Neural-network predictions for real and hypothetical materials (not simulated directly):

crystal & space group & theory & remark & result \\
\hline
La(001)/rutile-structured TiO₂(101) interface & - & ML-r²SCAN+rVV10 & this method failed a lab check & work of separation 2.5 J/m² \\
V₂Rb₄Si₈O₂₃ & No. 2 & ML-r2SCAN & - & bulk modulus 35 GPa \\
Ba3TaP3O & Pnma & ML-r²SCAN+rVV10 & - & mean electron mass 0.9 m_e \\
crystalline ScAlN₂/a-ZrO₂, interfacial oxygen 4.5 nm⁻² & - & ML-r2SCAN & a learned potential made the glass; this method failed a lab check & effective work function 4.1 eV \\